Machine-learning estimates, not calculations

Formula, Space group, System, Functional, Remark, (+2/+3) CTL above the VBM [eV]
cubic Y2O3, Ia-3, complex formed by a niobium dopant on an yttrium site and a niobium dopant on an yttrium site, ML-estimated DFT-HSE06, shallow levels aren't counted, 3.14